Estimates for ideal, clean interfaces

marcasite-type OsSb2 (010) on top of cubic Ge (110); ML-estimated r2SCAN+rVV10; separation work: 1.94 J/m2